Machine-learning estimates, not calculations

diamond cubic Si (space group Fd-3m), Ge_Si-Cl_i complex by ML-predicted HSE06 → E_B (neutral) -0.05 eV
quartz-type GeO2, nearest-neighbour pair of As substituting for Ge and one Al atom in place of a host Ge atom by ML-HSE06 → complex binding energy for total charge 0 0.97 eV
CaF2 (space group Fm-3m), N_i defect and S at a site normally held by F on neighbouring sites by estimated HSE06 (remark: shallow levels aren't counted) → transition level above valence band (+5/+4) 0.83 eV
4H-SiC, single Sb atom replacing C as a nearest neighbour of the P-on-C substitution by ML-HSE06 → equilibrium binding energy at the valence band's top -0.57 eV
MgO, Cd(i)^0, rock-salt by ML-r2SCAN → migration barrier 0.77 eV
Hf0.5Zr0.5O2 in hafnia's polar orthorhombic form, with Hf and Zr in alternate (001) planes, Hf atom occupying an O site paired with Na replacing a Zr atom by ML-predicted HSE06 (remark: shallow levels aren't counted) → ε(-1/-2) − E_V 4.36 eV
bixbyite In2O3 (space group Ia-3), Be on In's site next to Ge on In's site by ML-predicted HSE06 (remark: shallow levels aren't counted) → thermodynamic charge transition level (+1/0) from the valence band 0.96 eV
anatase TiO2 (space group I41/amd), N on O's site next to Zr on Ti's site by ML-HSE06 → reaction energy gain for N_O(+7) + Zr_Ti(0) → N_O–Zr_Ti(+7) -0.18 eV
monoclinic HfO2 (space group P21/c), Se on the O site next to Sr in place of one Hf atom by ML-HSE06 (remark: shallow levels aren't counted) → distance of the +2/0 level below the conduction band 3.82 eV
α-quartz SiO2 (space group P3221), complex of a K interstitial and an extra, interstitial K atom by surrogate HSE06 (remark: shallow levels aren't counted) → (+2/0) level measured from the valence band maximum 5.05 eV
β-Si3N4, silicon vacancy beside the nitrogen vacancy by estimated HSE06 (remark: shallow levels aren't counted) → transition level below conduction band (-2/-3) 3.04 eV
monoclinic ZrO2, F_i defect immediately neighbouring a single Mn atom replacing Zr by ML-HSE06 → reaction energy gain for Mn_Zr(+2) + F_i(0) → Mn_Zr–F_i(+2) 0.29 eV
TiN (space group Fm-3m), Ni hopping via vacancies, rock-salt, on N's site, paired with a vacancy of N by estimated r2SCAN → activation energy for migration 3.33 eV
zinc-blende GaAs, Ti at a site normally held by Ga next to the Se-on-As substitution by estimated HSE06 → binding energy with the Fermi level at mid-gap 0.16 eV
SiGe, ordered as zinc blende (the real alloy is random), Co_Ge substitution beside an As atom occupying a Si site by ML-predicted HSE06 → defect-pair binding energy for As_Si(+1) + Co_Ge(-1) → As_Si–Co_Ge(0) 0.81 eV
InP (space group F-43m), W migration by the interstitial mechanism, zinc-blende, charge 0 by ML-estimated r2SCAN → energy barrier for diffusion (excluding formation) 1.16 eV